A single Fe ↔ V site swap in V₃Fe (No. 223) (charge: 0) was studied in ML-r²SCAN, where its close anti-site pair energy equals 0.8 eV.
Cs₆Na₃Pr₂ScP₆ (No. 119) was studied in ML-r²SCAN+rVV10 (remark: without LO-TO splitting), where its top zone-centre optical mode equals 314 cm^-1.
Within ML-r²SCAN+rVV10, P4/mmm CuAu(001) on P63/mmc Ti3AlC2(0001) (remark: this method failed a lab check) is found to have an ideal work of separation (W_sep) of 4.6 J/m2.
Within ML-r²SCAN+rVV10 with HSE06 band edges, the La₂BiO₂(103)/triclinic HfZrO₄(101) [baddeleyite (-101)] interface (remark: this method failed a lab check) is found to have a φBn of 1.3 eV.
ZrS2Br2 (C2/m) was studied in ML-r²SCAN+rVV10, where its predicted band gap equals 1.7 eV.
Within ML-r²SCAN, the (10-11) surface of SrPdGaSn (R3m) is found to have a WF of 3.5 eV.
Within ML-r²SCAN+rVV10, Tl3ThSnSe4I (P21) is found to have a modulus of rigidity of 11 GPa.
Within ML-r²SCAN+rVV10 with HSE06 band edges, Zn(0001) deposited on BeO(112̄0) is found to have a φBn of 4.6 eV.
amorphous HfO₂-Al₂O₃-GeO₂ (20.5 mol% Al₂O₃ and 13.3 mol% GeO₂, balance HfO₂) was studied in ML-r²SCAN with HSE06's shift (remark: a learned potential made the glass; this method failed a lab check), where its predicted Eg (Tauc) equals 5.5 eV.
CaNiGe2O6 (C2/c) was studied in ML-r²SCAN+U and HSE06, where its static dielectric constant equals 9.
the BP(001)/CoSi₂ interface was studied in ML-r²SCAN, where its areal energy density of the interface equals 1.5 J/m2.
Within ML-r²SCAN+rVV10, P₈H₄N₂S₂ (No. 166) is found to have an electron effective mass m* of 0.7 m0.
A native P interstitial (Pᵢ) in As₄P₇ (No. 15) was studied in ML-HSE06 (remark: further charges may be stable), where its trap level Et − Ev (+/0) equals 0.8 eV.
Mg on Cu's site in Cu3TaTe4 (P-43m) (in the growth that favours it most) was studied in ML-r²SCAN+rVV10 with HSE06 band edges (remark: further charges may be stable), where its defect formation energy with EF halfway between the VBM and CBM equals 1.2 eV.
Within ML-r²SCAN, Ca₂LaLiF₈ (No. 139) is found to have a heat of formation of -3.9 eV per atom.
A dilute Ge solute in Pt (Fm-3m) was studied in ML-r²SCAN, where its solution energy relative to the elemental solute equals -0.7 eV.
The (001) surface of YGeAg (Cmcm) was studied in an ML model of the study of adsorption in HSE06+D4 (starting from r²SCAN's structures), where its HSE06-D4 adsorption energy of OH equals -1.7 eV.
Within ML-r²SCAN, MgNiIn₄ (No. 63) is found to have a bare plasma frequency ωpl of 5.6 eV.
Within ML-r²SCAN, NbIn₂AgO₅ (No. 8) is found to have an isotopically pure average lattice thermal conductivity at 300 K (r2SCAN, BTE) of 3 W/mK.
AlP(110) with a ZnPdF₆(011̄2) overlayer was studied in ML-r²SCAN+rVV10 with HSE06 band edges, where its valence band offset of ZnPdF₆ with respect to AlP equals -2.4 eV.
FeRu₄Al (No. 187) was studied in ML-r²SCAN, where its heat of formation equals 0.0 eV per atom.
Sc₄SeS₅ (No. 12) was studied in ML-r²SCAN, where its compression modulus equals 53 GPa.
Within ML-r²SCAN+rVV10, TlNaBaCl6 (P312) is found to have a heat of formation of -1.9 eV per atom.
Within ML-r²SCAN, amorphous Si59Co34Zr7 oxynitride with 25% N (remark: a learned potential made the glass) is found to have a DC dielectric constant of 8.
Within ML-r²SCAN, amorphous La₂O₃-Nb₂O₅-Al₂O₃ (31 mol% Nb₂O₅ and 26 mol% Al₂O₃, balance La₂O₃) (remark: a learned potential made the glass) is found to have a DC dielectric constant of 20.
LiBeAlO3 (R3m) was studied in ML-r²SCAN (remark: without LO-TO splitting), where its top zone-centre optical mode equals 907 cm^-1.
Within ML-r²SCAN+rVV10, Pt(111) deposited on B-terminated MgB₂(0001) (remark: this method failed a lab check) is found to have a separation work of 4.6 J/m2.
Within ML-r²SCAN, ScZr2Rh4Ga (Pmmm) is found to have a modulus of rigidity of 36 GPa.
Within ML-DD-RSH-CAM, vanadium at the Sn position in Al₄SnO₇ (No. 31) (remark: further charges may be stable) is found to have a trap level Et − Ev (0/-) of 5.6 eV.
Within ML-r²SCAN, LaOTe (No. 142) is found to have a compression modulus of 64 GPa.
Ag vacancy (V_Ag) diffusion in wurtzite-kesterite Ag₂ZnSiS₄ (ion charge: 1, path: the easiest) was studied in ML-HSE06 on a learned potential's paths, where its diffusion barrier equals 0.5 eV.
Within ML-r²SCAN with HSE06 band edges, a Si antisite on the In site (Si_In) in Mg₃In₂Si₃O₁₂ (No. 14) (in the growth that favours it most) (remark: further charges may be stable) is found to have a defect formation energy with EF halfway between the VBM and CBM of 1.1 eV.